# Values estimated by a neural network for known or invented materials

When the junction between In0.3125Ga0.6875As0.5625Sb0.4375 and In0.25Ga0.75As0.625P0.375, (110) orientation, at the in-plane lattice constant of Ge is calculated with ML-HSE06+SOC (remark: this method failed a lab check), the electron barrier from the first layer into the second is 0.18 eV.

We ran ML-HSE06+SOC on the junction between In0.375Ga0.625P0.3125Sb0.6875 and In0.125Al0.875As0.3125Sb0.6875, (001) orientation, at the in-plane lattice constant of Al0.0625Ga0.9375Sb (remark: this method failed a lab check) and found that its electron barrier from the first layer into the second is 0.65 eV.

We ran ML-HSE06+SOC on the junction between Al0.75Ga0.25As and In0.3125Ga0.6875As, (110) orientation, at the in-plane lattice constant of GaAs (remark: this method failed a lab check) and found that its electron barrier from the first layer into the second is -0.47 eV.

We ran ML-HSE06+SOC on the junction between In0.6875Ga0.3125As and In0.5Ga0.5P, (001) orientation, at the in-plane lattice constant of InP (remark: this method failed a lab check) and found that its electron barrier from the first layer into the second is 0.61 eV.

We ran ML-HSE06+SOC on the junction between AlAs0.625P0.375 and In0.1875Al0.8125As0.8125P0.1875, (001) orientation, at the in-plane lattice constant of AlP (remark: this method failed a lab check) and found that its electron barrier from the first layer into the second is 0.04 eV.

We ran ML-HSE06+SOC on the junction between CdS0.5Se0.5 and In0.0625Al0.625Ga0.3125As0.9375Sb0.0625, (001) orientation, at the in-plane lattice constant of GaSb (remark: this method failed a lab check) and found that its electron barrier from the first layer into the second is 0.57 eV.

When the junction between In0.125Al0.1875Ga0.6875N and Cd0.1875Zn0.8125O, (0001) orientation, at the in-plane lattice constant of GaN is calculated with ML-HSE06+SOC (remark: this method failed a lab check), the electron barrier from the first layer into the second is -0.68 eV.

We ran ML-HSE06+SOC on the junction between In0.1875Al0.5Ga0.3125P and GaAs, (001) orientation, at the in-plane lattice constant of GaAs (remark: this method failed a lab check) and found that its electron barrier from the first layer into the second is 0.00 eV.

When the junction between Si0.15625Ge0.84375 and Si0.59375Ge0.40625, (001) orientation, at the in-plane lattice constant of Si0.71875Ge0.28125 is calculated with ML-HSE06+SOC (remark: this method failed a lab check), the electron barrier from the first layer into the second is -0.18 eV.

We ran ML-HSE06+SOC on Zn0.375Cd0.625Se/In0.6875Ga0.3125As on In0.8125Al0.1875As(001) (remark: this method failed a lab check) and found that its electron barrier from the first layer into the second is -0.37 eV.

When the junction between In0.3125Ga0.6875As0.3125Sb0.6875 and InAs0.5Sb0.5, (001) orientation, at the in-plane lattice constant of GaSb is calculated with ML-HSE06+SOC (remark: this method failed a lab check), the electron barrier from the first layer into the second is -0.21 eV.

When the junction between Si0.8125Ge0.1875 and Si0.96875Ge0.03125, (001) orientation, at the in-plane lattice constant of Si0.65625Ge0.34375 is calculated with ML-HSE06+SOC (remark: this method failed a lab check), the electron barrier from the first layer into the second is -0.13 eV.